Surrogate-model predictions for materials that may not exist (not simulated directly):

formula  space group  theory  remark  predicted lowest direct energy gap with spin–orbit effects [eV]
PbRb2Br4  Cmmm  ML-HSE06  -  3.72
Sc2Mg4Se2S7  R-3m  ML-GW (G0W0 from r2SCAN)  -  2.33
SrK3Cs3Br8  P-1  ML-HSE06  -  5.39
Rb3TlSe2O6  P-3  ML-r2SCAN  -  3.40
Sc2Pr2SrO7  I4/mmm  ML-r2SCAN  4f levels left out  4.09
U2K6Se4O21  P-1  ML-HSE06  -  4.05
Be3SiS5  C2221  ML-r2SCAN+rVV10  -  3.09
HgSnNa2Cl6  R3  ML-r2SCAN+rVV10  -  2.43
PtNiO3  Pbcm  ML-r2SCAN  -  1.24
ZnBi2O4  P42/mbc  ML-HSE06  -  3.46
C4H6PtS6  P21/c  ML-r2SCAN+rVV10  -  1.34
Fr3AsN2Cl12  R3  ML-r2SCAN+rVV10  -  2.13